Rough figures, taken from calculations and perturbed at random

orthorhombic HfO2 (space group Pca21, no. 29), pair made of Sc at the Hf position and N at the O position by approximate hybrid DFT (HSE06) (remark: the host may rearrange around N_O–Sc_Hf(+4); N_O–Sc_Hf(+4) may not be converged; the host may rearrange around N_O(+5); N_O(+5) may not be converged) -> binding energy (positive if they attract) (N_O(+5) + Sc_Hf(-1) → N_O–Sc_Hf(+4)) 2.07 eV
GaN, pair made of Zn at the Ga position and Cd at the Ga position by approximate hybrid DFT (HSE06) -> transition level above valence band (0/-1) 0.41 eV